These calculated values have been blurred a little, so none is exact.

The approximate r2SCAN+rVV10 prediction for the ideal work of separation (W_sep) of a film of cubic InSb(100) on L-Mg₂NF(001) is about 0.61 J/m^2.
The ideal work of separation (W_sep) for P63/mmc Ru(10-10) on I4/mmm ZrH2(101), according to approximate r2SCAN+rVV10, is about 4.1 J/m^2.
The table lists the approximate r2SCAN+rVV10 ideal work of separation (W_sep) for a film of hexagonal WS₂(0001) on rhombohedral AlF₃(0001) as about 0.12 J/m^2.
The short answer is that the approximate r2SCAN+rVV10 separation work for RuAl(110) on KBr(110) (rock salt structure) (remark: this method failed a lab check: a work of adhesion's change between two substrates) is about 0.66 J/m^2.
The approximate r2SCAN+rVV10 functional places the separation work for Cr(110) deposited on bixbyite-type In₂O₃(110) (remark: this method failed a lab check: a work of adhesion's change between two substrates) at 2.9 J/m^2.
Within the approximate r2SCAN+rVV10 approximation, the ideal work of separation (W_sep) for a film of trigonal Si₃N₄(10-10) on tetragonal HgCdTe₂(100) [zincblende (110)] takes the value 0.86 J/m^2.
Q: What is the approximate r2SCAN+rVV10 ideal work of separation (W_sep) for a film of tetragonal ZrSiS(001) on cubic KHgF₃(100) (remark: this method failed a lab check: work of separation)? A: 1.7 J/m^2.
System: Ni(001) deposited on α-cristobalite-type SiO₂(101) (remark: this method failed a lab check: a work of adhesion's change between two substrates); functional: approximate r2SCAN+rVV10; separation work: about 0.80 J/m^2.
Evaluating the ideal work of separation (W_sep) for a film of ζ-Fe2N-type W₂C(101) on cubic CsBr(110) (remark: this method failed a lab check: work of separation) with approximate r2SCAN+rVV10 gives about 0.4 J/m^2.
Method: approximate r2SCAN+rVV10; property: ideal work of separation (W_sep); structure: a film of cubic MgPd(110) on hexagonal MoS₂(0001) (remark: this method failed a lab check: work of separation); value: 1.0 J/m^2.
